ML estimates for known or invented materials:

When the (130) surface of ThTe2O6 (Pbcn) is calculated with ML-r2SCAN meta-GGA, the surface energy is 0.54 J/m2.

We ran ML-r2SCAN meta-GGA on LiH (Pm-3m) and found that its hole effective mass is 0.44 m₀.